Compound; Symmetry; Functional; ΔEf [eV atom⁻¹]
La2Pd6GaCo; R-3m; ML-r2SCAN; -0.6